Approximate values from a learned model (not calculations):

| compound | space group | theory | result |
|---|---|---|---|
| Sn8ScBa3 | P3m1 | ML-r2SCAN meta-GGA | plasma frequency 2.4 eV |
| GaAuMg4 | R-3m | ML-r2SCAN meta-GGA | plasma frequency 5.6 eV |
| TiMn2Si4Sn2 | Cccm | ML-r2SCAN meta-GGA | plasma frequency 2.5 eV |
| Ir8Mo21AgMn3Ta7 | R-3m | ML-r2SCAN meta-GGA | plasma frequency 2.6 eV |
| Mn10AlY | Pmmm | ML-r2SCAN meta-GGA | plasma frequency 1.9 eV |
| AlTa2LaCa2 | Pnma | ML-r2SCAN meta-GGA | plasma frequency 2.0 eV |
| ordered W0.5Mo0.5Pt2 | Pmmm | ML-r2SCAN meta-GGA | plasma frequency 5.6 eV |
| AgCuIrTa | F-43m | ML-r2SCAN meta-GGA | plasma frequency 3.4 eV |
| MgBa2SbO6 | P-1 | ML-r2SCAN meta-GGA | plasma frequency 1.3 eV |
| Rh2YLaSr4 | C2/c | ML-r2SCAN+rVV10 | plasma frequency 1.8 eV |
| Ni6AuSb2P2 | Amm2 | ML-r2SCAN meta-GGA | plasma frequency 3.7 eV |
| Ga2Cu2NiIr2Pt | F-43m | ML-r2SCAN meta-GGA | plasma frequency 4.9 eV |
| Ti3W5Ru2 | P4/mmm | ML-r2SCAN meta-GGA | plasma frequency 4.3 eV |
| Rh5Ni2V | Fmm2 | ML-r2SCAN meta-GGA | plasma frequency 4.1 eV |
| ZrScP2 | P4/mmm | ML-r2SCAN, from the Fermi surface | mean plasma frequency 5.3 eV |
| AlSn6Hf5 | Immm | ML-r2SCAN meta-GGA | plasma frequency 3.4 eV |
| Al3Ir3In2B | P-62m | ML-r2SCAN meta-GGA | plasma frequency 4.0 eV |
| Ni3VP3 | P21/m | ML-r2SCAN+rVV10 | plasma frequency 2.7 eV |
| Pt8Pd3Ni3Mg5Y | P1 | ML-r2SCAN meta-GGA | plasma frequency 3.1 eV |
| Ta3N2O | C2/m | ML-r2SCAN, from the Fermi surface | mean plasma frequency 3.5 eV |
| Hf3CaS6 | I41/amd | ML-r2SCAN, from the Fermi surface | mean plasma frequency 3.0 eV |
| Be4Si28Ni6As3Au6 | P21/m | ML-r2SCAN meta-GGA | plasma frequency 2.6 eV |
| NiFeSi2 | P21 | ML-r2SCAN meta-GGA | plasma frequency 1.2 eV |
| Ga3Fe4V | Im-3m | ML-r2SCAN meta-GGA | plasma energy in r2SCAN 2.8 eV |